1. K2LiAgTe2 [Ibam], (211) surface: ML-r2SCAN+rVV10 surface energy per unit area 0.4 J m-2